Surrogate-model predictions

formula; theory; work of interfacial separation [J m⁻²]
tetragonal HgCdTe₂(100) [zincblende (110)] with a rhombohedral NaScO₂(10-14) overlayer; estimated r2SCAN+rVV10; 0.42
cubic ZrB₁₂(100) with a cubic TmMg(100) overlayer; estimated r2SCAN+rVV10; 4.17